Zr7ScTaNb7N4 (space group No. 99) by ML-PBEsol -> compression modulus 169 GPa
ZnTiN2 (space group No. 33), Ge at the N position by an ML model of the study of a defect (r2SCAN, against HSE06's band edges) (remark: further charges may be stable) -> formation energy of the defect with the Fermi level at mid-gap, under growth conditions that favour it 4.31 eV
TaNiTe20Pd3RuRh6 (11-20) surface (space group No. 143) by ML-r2SCAN -> r²SCAN adsorption energy of H -0.33 eV
BaIrF6 (10-10) surface (space group No. 148), from the bulk band edges by ML-r2SCAN -> valence band maximum below the vacuum level 6.67 eV
amorphous SiO2/HfO2 stack with a layer of molybdenum oxide at a cation areal density of 3.6×10¹⁴ cm⁻² by ML-r2SCAN (remark: a learned potential made the glass; this method failed a lab check; the HfO2 is largely crystalline) -> threshold voltage shift -0.245 V
PbCu2(SeO3)2 (space group No. 5) by ML-r2SCAN -> electron effective mass 5.0 m0
Na2NiH6 (space group Fm-3m) by ML-HSE06 -> ε∞ 3.08
TmGaO3 (10-14) surface (space group No. 167), from the bulk band edges by ML-r2SCAN (remark: 4f levels left out) -> valence band maximum below the vacuum level 7.30 eV
Mn2TiAl (space group No. 225) by ML-r2SCAN -> shear modulus 68 GPa
TiN(001) on Bi2O3(−101) (bismite structure) by ML-r2SCAN+rVV10 (remark: this method failed a lab check) -> work of separation 1.00 J m-2
La2O3 (space group Ia-3), Zr on La's site by ML-r2SCAN with HSE06 band edges (remark: further charges may be stable) -> acceptor ionization energy (−1/0) 4.70 eV
amorphous As32Sb16S25Te27 by ML-r2SCAN+rVV10 (remark: a learned potential made the glass) -> E 19.4 GPa
HfGe2O6 (space group No. 15), F at the O position, under the most favorable growth conditions for the defect by ML-r2SCAN with HSE06 band edges (remark: further charges may be stable) -> defect formation energy with EF halfway between the VBM and CBM 0.23 eV
C17H15BrO3W (space group No. 2) by ML-r2SCAN+rVV10 -> electron effective mass 8.8 m0
Na5Nd4Si4O16F (space group No. 82), Pt at the Nd position by ML-HSE06 (remark: further charges may be stable; 4f levels left out) -> acceptor ionization energy (−1/0) 2.41 eV
HfIr2Ga (space group No. 225) by ML-r2SCAN -> E_form -0.76 eV per atom